At the ML-r2SCAN+rVV10 level, Pb(111) on TiAl-ended Ti3AlN(111) (antiperovskite structure) shows a metal–substrate distance of 2.43 Å.
At the ML-r2SCAN+rVV10 level, B-terminated vanadium diboride (0001) (aluminium diboride type) covered by vanadium(110) shows a metal–substrate distance of 1.61 Å.
According to ML-r2SCAN+rVV10, molybdenum mononitride (10$\bar{1}$1) (δ-MoN type) covered by rhodium(111) has a metal–substrate distance of 1.93 Å.
According to ML-r2SCAN+rVV10, molybdenum monocarbide (10$\bar{1}$1) (tungsten carbide type) covered by zinc(0001) has a metal–substrate distance of 2.19 Å.
At the ML-r2SCAN+rVV10 level, Ti-terminated Ti$_2$AlC(0001) (211 MAX type) covered by silver(111) shows a metal–substrate distance of 2.43 Å.
At the ML-r2SCAN+rVV10 level, Na(110) on Li-ended LiAlO2(101) (γ-LiAlO2 structure) shows a metal–substrate distance of 1.54 Å.
According to ML-r2SCAN+rVV10, lanthanum scandate (001) (orthorhombic perovskite type) covered by iron(110) has a metal–substrate distance of 1.54 Å.
According to ML-r2SCAN+rVV10, Si-terminated ruthenium monosilicide (111) (caesium chloride type) covered by copper(111) has a metal–substrate distance of 1.76 Å.
At the ML-r2SCAN+rVV10 level, tungsten disilicide (001) (molybdenum disilicide type) covered by chromium(110) shows a metal–substrate distance of 1.94 Å.
According to ML-r2SCAN+rVV10, Ga-terminated Ti$_2$GaC(0001) (211 MAX type) covered by lithium(110) has a metal–substrate distance of 1.88 Å.
According to ML-r2SCAN+rVV10, barium tungstate (001) (scheelite type) covered by silver(001) has a metal–substrate distance of 2.43 Å.
At the ML-r2SCAN+rVV10 level, Mo-terminated trimolybdenum silicide (001) (A15 type) covered by zinc(0001) shows a metal–substrate distance of 1.78 Å.
According to ML-r2SCAN+rVV10, Sr(001) on Sr-ended SrHfO3(101) (orthorhombic perovskite structure) has a metal–substrate distance of 2.54 Å.
According to ML-r2SCAN+rVV10, Al$_2$SiO$_5$(101) (andalusite type) covered by silver(111) has a metal–substrate distance of 2.03 Å.
According to ML-r2SCAN+rVV10, osmium diboride (110) (ruthenium diboride type) covered by tungsten(110) has a metal–substrate distance of 1.82 Å.
At the ML-r2SCAN+rVV10 level, Tl(0001) on NiGe(210) (MnP structure) shows a metal–substrate distance of 1.92 Å.
At the ML-r2SCAN+rVV10 level, TiSi-terminated pentatitanium trisilicide (10$\bar{1}$1) (Mn5Si3 type) covered by scandium(0001) shows a metal–substrate distance of 1.68 Å.
According to ML-r2SCAN+rVV10, molybdenum mononitride (0001) (δ-MoN type) covered by chromium(110) has a metal–substrate distance of 1.15 Å.
At the ML-r2SCAN+rVV10 level, lanthanum oxyorthosilicate ($\bar{1}$01) (X1 oxyorthosilicate type) covered by titanium aluminide (101) shows a metal–substrate distance of 1.52 Å.
At the ML-r2SCAN+rVV10 level, Ti-terminated lead titanate (100) (tetragonal perovskite type) covered by indium(101) shows a metal–substrate distance of 2.51 Å.
At the ML-r2SCAN+rVV10 level, strontium molybdate (112) (scheelite type) covered by CuAu(101) shows a metal–substrate distance of 1.71 Å.
At the ML-r2SCAN+rVV10 level, Pd(001) on Mo-ended Mo2B(001) (CuAl2 structure) shows a metal–substrate distance of 2.07 Å.
According to ML-r2SCAN+rVV10, cobalt disilicide (111) (fluorite type) covered by iridium(111) has a metal–substrate distance of 1.91 Å.
According to ML-r2SCAN+rVV10, lanthanum scandate (001) (orthorhombic perovskite type) covered by lithium(110) has a metal–substrate distance of 1.46 Å.